Machine-learning estimates for possibly hypothetical materials (not calculations)

| formula | space group | method | Drude plasma frequency [eV] |
|---|---|---|---|
| hexagonal FeRhPd | #194 | ML-DFT (r2SCAN) | 5.0 |